# Learned estimates of DFT results for materials that may not exist

NaF(100)/ZrSiO4(110) heterostructure
functional: ML-r²SCAN+rVV10 with HSE06 band edges
valence band step from ZrSiO4 to NaF: -1.46 eV